- AlB12LiMg2Y2 (space group Pnma, No. 62): ML-r²SCAN free-carrier plasma energy without interband screening 3.4 eV
- Ba4MgNi5O20Re2 (space group P1, No. 1): ML-r2SCAN+U elastic modulus c11 158 GPa